Estimated by a model fitted to DFT

ML-estimated r2SCAN+rVV10 gives the cubic ThN (100)/rock-salt KF (100) interface (remark: this method failed a lab check: work of separation) a work of separation of 1.07 J/m².
ML-estimated r2SCAN+rVV10 predicts that the cubic AcH2 (111)/fcc Au (100) interface has a work of separation of 2.35 J/m².
ML-estimated r2SCAN+rVV10 gives the pyrochlore Bi2Ru2O7 (100)/orthorhombic GeAsSe (001) interface (remark: this method failed a lab check: work of separation) a work of separation of 0.62 J/m².
ML-estimated r2SCAN+rVV10 gives the orthorhombic Ni3B (001)/orthorhombic W2C (010) interface a work of separation of 5.09 J/m².
ML-estimated r2SCAN+rVV10 gives the cubic LaSn3 (111)/CaCu5-type YCo5 (0001) interface a work of separation of 2.92 J/m².
ML-estimated r2SCAN+rVV10 gives the MAX-phase V2GaC (10-10)/tetragonal SrNb4O6 (001) interface a work of separation of 0.78 J/m².
ML-estimated r2SCAN+rVV10 predicts that P6/mmm SrPd5(11-21) on P21/m ZrTe3(001) has a work of separation of 1.56 J/m².
ML-estimated r2SCAN+rVV10 predicts that Pm-3m MgAu(111) on Im-3m Na(100) has a work of separation of 1.36 J/m².